Estimates from a network trained on simulations.

ML-r2SCAN+rVV10 gives As2 Ge17 P15 Sr7 [P4₂mc] a shear modulus of 33.9 GPa.